Approximate values from a learned model for known or invented materials (not first-principles results):

crystal; space group; method; permittivity at 633 nm (ε1)
La3Ni7Sc4; C2/m; ML-DFT (r2SCAN); -1.2
BaY3Mg4Ag; C2/m; ML-DFT (r2SCAN); -5.1
La4MgIn6H; P4/mmm; ML-DFT (r2SCAN); -6.9
V2RhIr; Amm2; ML-DFT (r2SCAN); 10.6
TiFeIr2; Fm-3m; ML-DFT (r2SCAN); 15.0
SrPd3Be; I4mm; ML-DFT (r2SCAN); -1.2
Al8InCo5; Pccm; ML-DFT (r2SCAN); 1.9
Nb6Al4ZnGa11; I4/mmm; ML-DFT (r2SCAN); 12.7
Y4Ir2PdIn; Pm; ML-DFT (r2SCAN); -0.5
TbScGaAu; P2/c; ML-DFT (r2SCAN); -1.6
NiAg4; Im-3m; ML-DFT (r2SCAN); -12.6
ScPd4Ge; Cmmm; ML-DFT (r2SCAN); -0.8